{"compound": "Ga2Sr3S6", "space_group": "P-1", "system": "at T = 300 K", "method": "ML-r2SCAN+rVV10", "isotopically pure lattice thermal conductivity [W/(m K)]": 1.20}
{"compound": "WSc2TeO8", "space_group": "Cmmm", "system": "at T = 300 K", "method": "ML-r2SCAN meta-GGA", "isotopically pure lattice thermal conductivity [W/(m K)]": 8.5}
{"compound": "Hg2Te4PdAu", "space_group": "I4mm", "method": "ML-r2SCAN+rVV10", "predicted band gap [eV]": 0.00}
{"compound": "(10-1)-oriented Pu3GeTe2 surface", "space_group": "C2/m", "method": "ML-r2SCAN meta-GGA", "surface energy [J/m2]": 0.63}
{"compound": "omega-phase Ti", "system": "single molybdenum impurity atom", "method": "ML-r2SCAN meta-GGA", "heat of solution from its element [eV]": 0.53}
{"compound": "InV6Si", "space_group": "Pm-3", "method": "ML-r2SCAN meta-GGA", "formation energy [eV/atom]": -0.19}
{"compound": "BeO(11−20) covered by Ir(111)", "method": "ML-r2SCAN+rVV10", "remark": "this method failed a lab check", "work of separation [J/m²]": 0.78}
{"compound": "amorphous SiO2–P2O5–B2O3–HfO2 (76.5 mol% SiO2, 14.7 mol% P2O5, 2.9 mol% B2O3, 5.9 mol% HfO2)", "method": "ML-r2SCAN+rVV10", "remark": "a learned potential made the glass", "Young's modulus [GPa]": 61}
{"compound": "Au2Al2SrGe2", "space_group": "R-3m", "method": "ML-HSE06 hybrid DFT", "predicted band gap [eV]": 0.00}
{"compound": "amorphous La0.75Si0.25O1.22N0.27", "method": "ML-r2SCAN with HSE06's shift", "remark": "a learned potential made the glass; this method failed a lab check", "predicted Tauc gap [eV]": 3.83}
{"compound": "Al8Sc3Ca", "space_group": "P3m1", "method": "ML-r2SCAN meta-GGA", "plasma frequency [eV]": 3.66}
{"compound": "amorphous Ta2O5–Nb2O5–La2O3 (58 mol% Ta2O5, 31 mol% Nb2O5, 11 mol% La2O3)", "method": "ML-r2SCAN+rVV10", "remark": "a learned potential made the glass", "Young's modulus [GPa]": 79}
{"compound": "MnK4Cl6", "space_group": "R-3c", "method": "ML-r2SCAN+U+rVV10", "mean electron effective mass [m_e]": 0.95}
{"compound": "Zn8Se7O", "space_group": "F-43m", "system": "neutral V(Se) defect, Se-rich", "method": "ML-r2SCAN meta-GGA", "formation energy [eV]": 3.18}
{"compound": "CdPdSe2", "space_group": "P-4m2", "method": "ML-r2SCAN meta-GGA", "predicted band gap [eV]": 0.00}
{"compound": "Ir2NiGa", "space_group": "F-43m", "system": "(100) surface", "method": "an ML model of the study of adsorption in HSE06+D4 (starting from r2SCAN's structures)", "adsorption energy of S by HSE06+D4 [eV]": -2.44}
{"compound": "Ga2AgLiSe4", "space_group": "I-4", "method": "ML-r2SCAN+rVV10", "bulk modulus [GPa]": 50.0}
{"compound": "VNa6Cl8", "space_group": "Fm-3m", "method": "ML-r2SCAN+U", "predicted band gap [eV]": 3.37}
{"compound": "P6/mmm HfB2(0001) on F-43m BeSe(110)", "method": "ML-r2SCAN+rVV10 with HSE06 band edges", "remark": "this method failed a lab check", "electron barrier [eV]": 0.99}
{"compound": "R-3m LiPb(10-11) on Cmcm ZrGe2(010)", "method": "ML-r2SCAN+rVV10", "remark": "this method failed a lab check", "work of separation [J/m²]": 1.73}
{"compound": "NbGa24B7N32", "space_group": "P1", "method": "ML-r2SCANh", "static dielectric constant": 10.7}
{"compound": "Ir", "space_group": "Fm-3m", "system": "single tantalum impurity atom", "method": "ML-r2SCAN meta-GGA", "heat of solution from its element [eV]": -2.35}
{"compound": "ReP3", "space_group": "Pnma", "method": "ML-r2SCAN meta-GGA", "shear modulus [GPa]": 140}
{"compound": "BaBr2(001) (Pnma) covered by Ba2ZrO4(001) (I4/mmm)", "method": "ML-r2SCAN+rVV10", "remark": "this method failed a lab check", "work of separation [J/m²]": 0.54}
{"compound": "B4IrPd4RuW10", "space_group": "Cmmm", "method": "ML-r2SCAN meta-GGA", "shear modulus [GPa]": 146}
{"compound": "Ga2ZnPdLa", "space_group": "Imm2", "method": "ML-r2SCAN meta-GGA", "predicted band gap [eV]": 0.00}
{"compound": "(110)-oriented Cd4TeSeS2 surface", "space_group": "I-42m", "method": "ML-r2SCAN+rVV10", "surface energy [J/m2]": 0.47}
{"compound": "AlAuY", "space_group": "P-62m", "method": "ML-r2SCAN meta-GGA", "formation energy [eV/atom]": -0.89}
{"compound": "MnCu2Sc", "space_group": "Fm-3m", "system": "copper interstitial migration, path: the easiest", "method": "ML-r2SCAN on a learned potential's paths", "migration barrier [eV]": 0.12}
{"compound": "InAu3Cu2", "space_group": "Cmmm", "method": "ML-HSE06 hybrid DFT", "predicted band gap [eV]": 0.00}
{"compound": "(110)-oriented Hg4Y5 surface", "space_group": "Cmce", "method": "ML-r2SCAN meta-GGA", "work function [eV]": 3.36}
{"compound": "monolayer phosphorene on ZrN(100)", "method": "ML-r2SCAN+rVV10", "unrelaxed work of separation [J/m²]": 1.40}